GaPS2Se2 [I222, orthorhombic] was studied in ML-r²SCAN+rVV10, where its AU equals 6. Within ML-r2SCAN meta-GGA, Cu2LaSi3Sr2Zn [Cmcm, orthorhombic] is found to have a spin-orbit-corrected formation energy per atom of -0.5 eV/atom. AsCdLiO4 [Cmcm, orthorhombic] was studied in ML-r²SCAN shifted to the HSE06 gap, where its birefringence at 589 nm equals 0.04. Within ML-r2SCAN meta-GGA, TaRu2Zn [Fm-3m] is found to have an imaginary part of the interband dielectric function at 1.25 eV of 11.